- Ba2Ge2Te5 (space group Pna2_1, #33): ML-r²SCAN+rVV10 mean atomic volume 35.6 Å3/atom
- Ca5Ag2Zn (space group I4/mcm): ML-DFT-r2SCAN mean atomic volume 29.7 Å3/atom
- MnTa2Ni9 (space group P-3m1, #164): ML-DFT-r2SCAN mean atomic volume 11.8 Å3/atom
- TiPtBi2 (space group Cmcm): ML-DFT-r2SCAN mean atomic volume 24.4 Å3/atom
- (BF3)(PF3) (space group P21): ML-DFT-HSE06 mean atomic volume 16.0 Å3/atom
- Hf3Ir4Al (space group I4/mmm): ML-DFT-r2SCAN mean atomic volume 16.4 Å3/atom
- RuAsO4 (space group Pnna): ML-DFT-HSE06 mean atomic volume 12.2 Å3/atom
- CsMgAsCl6 (space group P312): ML-r²SCAN+rVV10 mean atomic volume 30.7 Å3/atom